- W with Ta in solid solution (500 K): ML-r2SCAN free energy of segregation to grain boundaries -0.23 eV
- Mg in Mo at 850 K: ML-r2SCAN free energy of segregation to grain boundaries -0.49 eV
- Mo in Ni at 900 K: ML-r2SCAN free energy of segregation to grain boundaries -0.28 eV
- Ta with Sn in solid solution (850 K): ML-r2SCAN free energy of segregation to grain boundaries -0.43 eV
- Rh with Na in solid solution (600 K): ML-r2SCAN free energy of segregation to grain boundaries -0.75 eV
- Ta with N in solid solution (900 K): ML-r2SCAN free energy of segregation to grain boundaries -1.21 eV
- Pd with Se in solid solution (550 K): ML-r2SCAN free energy of segregation to grain boundaries -0.74 eV
- In in Ti at 700 K: ML-r2SCAN free energy of segregation to grain boundaries -0.23 eV
- Cu with Te in solid solution (850 K): ML-r2SCAN free energy of segregation to grain boundaries -0.92 eV
- Pt with Pb in solid solution (650 K): ML-r2SCAN free energy of segregation to grain boundaries -0.57 eV
- Tl in Ag at 600 K: ML-r2SCAN free energy of segregation to grain boundaries -0.24 eV
- Ti with F in solid solution (650 K): ML-r2SCAN free energy of segregation to grain boundaries -0.17 eV
- Rh with Mn in solid solution (600 K): ML-r2SCAN free energy of segregation to grain boundaries -0.13 eV
- Mn in Rh at 750 K: ML-r2SCAN free energy of segregation to grain boundaries -0.13 eV
- Al with Zr in solid solution (500 K): ML-r2SCAN free energy of segregation to grain boundaries -0.45 eV
- Mo with P in solid solution (550 K): ML-r2SCAN free energy of segregation to grain boundaries -1.82 eV
- Al with Ru in solid solution (400 K): ML-r2SCAN free energy of segregation to grain boundaries -0.49 eV
- Pt with Ca in solid solution (650 K): ML-r2SCAN free energy of segregation to grain boundaries -0.80 eV
- Ni with Mn in solid solution (900 K): ML-r2SCAN free energy of segregation to grain boundaries -0.21 eV
- Cu with F in solid solution (450 K): ML-r2SCAN free energy of segregation to grain boundaries -0.99 eV
- Au with Nb in solid solution (800 K): ML-r2SCAN free energy of segregation to grain boundaries -0.19 eV
- Al with Na in solid solution (500 K): ML-r2SCAN free energy of segregation to grain boundaries -0.82 eV
- Au with Pt in solid solution (600 K): ML-r2SCAN free energy of segregation to grain boundaries -0.06 eV
- Al with La in solid solution (500 K): ML-r2SCAN free energy of segregation to grain boundaries -1.82 eV